Estimates, from a fitted model

# ML-estimated fundamental band gap [eV]; ML-estimated high-frequency permittivity; ML-estimated formation enthalpy [eV/at.]; ML-estimated bulk modulus [GPa]
AsPbAuO5 = 2.67 4.41 -1.1 54
Ba4Ga4GeTe12 = 0.93 7.4 -1.0 26
Sr2CS2O2 = 4.07 3.47 -2.2 44
RbNbSe2S7 = 1.78 5.6 -0.64 17
La4Hf3O12 = 5.17 4.32 -3.9 160
SnSe0.98O0.02 = 0.87 16.9 -0.46 33
ZnAl4Sb4S = 1.43 9.2 -0.40 58
BeCd(SeCN)4 = 3.70 3.65 0.16 13